# Approximate values from a learned model for real and hypothetical materials

Compound	Symmetry	Case	Functional	VBM depth below vacuum [eV]
chalcopyrite zinc tin antimonide	-	(110)-oriented surface	ML-r2SCAN+rVV10	4.7
Al8 Ge1 S8 Si1	C2/m, No. 12	(001)-oriented surface	ML-DFT (r2SCAN)	5.4
PtS2 (platinum disulfide)	Pnnm, No. 58	(112)-oriented surface	ML-DFT (r2SCAN)	5.7
Ba5Y2Al2ZrO13	P63/mmc	(11-20) surface	ML-DFT (r2SCAN)	3.7